| formula | space group | case | theory | remark | result |
|---|---|---|---|---|---|
| AlGaN$_{2}$(10$\bar{1}$0)/TiPt$_{8}$ interface | - | - | ML-DFT-r2SCAN | - | areal energy density of the interface 1.32 J m⁻² |
| Ru$_{11}$ReO$_{48}$ (110) surface | P1 | from the bulk band edges | ML-DFT-HSE06 | - | ionisation energy 8.73 eV |
| Mg$_{3}$ZnP$_{2}$Se$_{8}$ | P$\bar{4}$m2 | - | ML-r²SCAN+rVV10 | without LO-TO splitting | maximum zone-center phonon frequency (no LO-TO splitting) 436 cm^-1 |
| non-crystalline Fe$_{87}$B$_{8}$Ni$_{5}$ | - | - | ML-DFT-r2SCAN | a learned potential made the glass; the modulus is about 15% above a fully relaxed glass's | E 151 GPa |